Estimates for ideal, clean interfaces

Compound & Method & Remark & Work of separation [J/m²] \\
\hline
Pnnm FeAs2(101) on Fm-3m CsF(100) & ML-estimated r2SCAN+rVV10 & - & 0.3 \\
tetragonal TeO$_{2}$(110)/orthorhombic AgCuS(001) interface & ML-estimated r2SCAN+rVV10 & - & 0.8 \\
tetragonal MnIr(101)/rhombohedral CaMgC$_{2}$O$_{6}$(10$\bar{1}$4) interface & ML-estimated r2SCAN+rVV10 & this method failed a lab check: work of separation & 0.7 \\
C2/m TiO(20-1) on Pm-3m MgPd(100) & ML-estimated r2SCAN+rVV10 & - & 2.7 \\
D8m W$_{5}$Si$_{3}$(110)/inverse perovskite Ti$_{3}$InN(110) interface & ML-estimated r2SCAN+rVV10 & - & 4.3 \\
Tl(0001) in contact with C-terminated WC(0001) & ML-estimated r2SCAN+rVV10 & this method has passed no lab check, and failed one on pairs that react & 2 \\
I41/amd GdVO4(100) on F-43m LiZnN(110) & ML-estimated r2SCAN+rVV10 & - & 0.9 \\
tetragonal InGaP$_{2}$(112) [zincblende (110)]/orthorhombic LaGaO$_{3}$(100) interface & ML-estimated r2SCAN+rVV10 & - & 1.5 \\
cubic LaPb$_{3}$(111)/α-Al(100) interface & ML-estimated r2SCAN+rVV10 & - & 1.4 \\
CuAu(101) in contact with MgB-terminated MgB$_{2}$(10$\bar{1}$4) & ML-estimated r2SCAN+rVV10 & this method has passed no lab check, and failed one on pairs that react & 2.4 \\
Fm-3m TaN(100) on R-3m CuInO2(11-20) & ML-estimated r2SCAN+rVV10 & this method failed a lab check: work of separation & 2 \\
α-W(110)/tetragonal PrOBr(001) interface & ML-estimated r2SCAN+rVV10 & this method failed a lab check: work of separation & 0.5 \\
B2 NdCd(100)/orthorhombic IrSi(011) interface & ML-estimated r2SCAN+rVV10 & - & 3.4 \\
face-centered cubic Ni(111)/tetragonal InGaAs$_{2}$(100) [zincblende (110)] interface & ML-estimated r2SCAN+rVV10 & this method failed a lab check: work of separation & 2.2 \\
I4/mmm Rb2HgO2(110) on P21/m HfSe3(001) & ML-estimated r2SCAN+rVV10 & - & 0.3 \\
Mg(0001) in contact with BiOCl(001) & ML-estimated r2SCAN+rVV10 & this method failed a lab check: a work of adhesion's change between two substrates & 0.3 \\
P42/mnm IrO2(101) on P63/mmc Zn(0001) & ML-estimated r2SCAN+rVV10 & - & 1.9 \\
cubic HfN(100)/zircon-type HfSiO$_{4}$(110) interface & ML-estimated r2SCAN+rVV10 & this method failed a lab check: work of separation & 1.3 \\
cubic LaRu$_{2}$(110)/mullite-type Bi$_{2}$Al$_{4}$O$_{9}$(010) interface & ML-estimated r2SCAN+rVV10 & this method failed a lab check: work of separation & 2.5 \\
cubic PdCu$_{3}$(110)/orthorhombic LiB$_{3}$O$_{5}$(100) interface & ML-estimated r2SCAN+rVV10 & this method failed a lab check: work of separation & 0.8 \\
orthorhombic Ti$_{6}$Ge$_{5}$(110)/cubic HfB$_{12}$(111) interface & ML-estimated r2SCAN+rVV10 & - & 4.8 \\
cubic LuS(100)/orthorhombic AlGaN$_{2}$(100) [wurtzite (11-20)] interface & ML-estimated r2SCAN+rVV10 & this method failed a lab check: work of separation & 2.3 \\
cubic FeRh(110)/Chevrel-phase Mo$_{3}$Te$_{4}$(01$\bar{1}$2) interface & ML-estimated r2SCAN+rVV10 & - & 1.2 \\
tetragonal AcOBr(001)/body-centered cubic Ag$_{3}$PO$_{4}$(100) interface & ML-estimated r2SCAN+rVV10 & - & 0.8 \\
α-Co$_{2}$Si(001)/cubic antiperovskite K$_{3}$OI(100) interface & ML-estimated r2SCAN+rVV10 & this method failed a lab check: work of separation & 1.8 \\
Mo(110) in contact with CaSnO$_{3}$(001) & ML-estimated r2SCAN+rVV10 & this method failed a lab check: a work of adhesion's change between two substrates & 3.5 \\
face-centered cubic Pd(110)/trigonal CaCd$_{2}$P$_{2}$(10$\bar{1}$1) interface & ML-estimated r2SCAN+rVV10 & this method failed a lab check: work of separation & 2.5 \\
In(101) in contact with K-terminated KMgF$_{3}$(001) & ML-estimated r2SCAN+rVV10 & this method failed a lab check: a work of adhesion's change between two substrates & 0.3 \\
P63mc ZnO(11-20) on Pm-3m TlCl(100) & ML-estimated r2SCAN+rVV10 & - & 0.5 \\
tetragonal Cr$_{5}$B$_{3}$(101)/cubic Ba$_{3}$SnO(100) interface & ML-estimated r2SCAN+rVV10 & - & 2.3 \\
hexagonal Zr(10$\bar{1}$1)/tetragonal CuGaS$_{2}$(101) interface & ML-estimated r2SCAN+rVV10 & this method failed a lab check: work of separation & 2.8 \\
orthorhombic AuSn$_{4}$(010)/cubic Cu$_{3}$Au(111) interface & ML-estimated r2SCAN+rVV10 & - & 1.8 \\